cubic Li2CuAl (F-43m) by ML-r2SCAN -> estimated bandgap energy 0.00 eV
rhombohedral Sc4Ir2Pt (R-3m) by ML-r2SCAN -> estimated bandgap energy 0.00 eV
tetragonal ordered Li3Sn0.5Ge0.5 (P4/mmm), (1 0 0) facet by ML-r2SCAN -> surface formation energy 0.65 J m-2
LuLa2RhO6 (P-1), (1-10) surface by ML-r2SCAN -> valence band maximum below the vacuum level 4.21 eV
cubic arsenic monoselenide (Fm-3m) by ML-r2SCAN+rVV10 -> E_form 0.13 eV per atom
monoclinic MgHg2Cd2Se5 (C2/c) by ML-r2SCAN+rVV10 -> E_form -0.64 eV per atom
junction between In0.6875Ga0.3125As and AlAs0.1875Sb0.8125, strained to InP (001) by ML-HSE06 + SOC (remark: this method failed a lab check) -> ΔE_c (AlAs0.1875Sb0.8125 relative to In0.6875Ga0.3125As) 0.99 eV
triclinic ordered Hf0.5Zr0.5O2 (P-1), (1 1 4) facet, from the bulk band edges by ML-HSE06 -> valence band maximum below the vacuum level 7.90 eV
Tl3Ca2ZnF9 (P-3m1) by ML-HSE06 -> estimated bandgap energy 5.67 eV
Cu3TaTe2Se2 (Cmm2) by ML-r2SCAN -> estimated bandgap energy 1.36 eV
monolayer lead iodide on a ruthenium dioxide (110) electrode by ML-r2SCAN+rVV10 -> unrelaxed interfacial cleavage energy 0.29 J m-2
cubic BeNb4S8 (F-43m), (1 0 0) facet by an ML model of the study of adsorption in HSE06+D4 (starting from r2SCAN's structures) -> ΔE_ads of H (HSE06-D4) -0.03 eV
lead sulfide (110)/Cu2CdSiTe4(110) by ML-r2SCAN+rVV10 (remark: this method failed a lab check) -> work of separation 0.63 J m-2
orthorhombic AlNdO3 (Pnma), V_Al migration, ion charge: 3, path: the easiest by ML-HSE06 on a learned potential's paths -> migration barrier E_m 3.12 eV
triclinic MnSb2F8 (P-1) by ML-r2SCAN+U+rVV10 and HSE06 -> total (electronic + ionic) dielectric constant 11.6
Mg6MoAl5 (R-3m) by ML-r2SCAN -> shear modulus μ 38.9 GPa